# Approximate values from a learned model

crystal & functional & remark & predicted band gap energy by the Tauc method [eV] \\
\hline
amorphous ZrWOx (Zr:W = 66:34) & ML-r²SCAN with HSE06's shift & a learned potential made the glass; this method failed a lab check & 4.19 \\
amorphous silicon hafnium titanium oxide (Si0.51Hf0.26Ti0.23O2) & ML-r²SCAN with HSE06's shift & a learned potential made the glass; this method failed a lab check & 4.54 \\
amorphous HfWYScOx (Hf:W:Y:Sc = 33:28:25:14) & ML-r²SCAN with HSE06's shift & a learned potential made the glass; this method failed a lab check & 4.32 \\
amorphous Ti–Te–Se (55 at.% Ti, 36 at.% Te and 9 at.% Se) & ML-r²SCAN with HSE06's shift & a learned potential made the glass; this method failed a lab check & 2.08 \\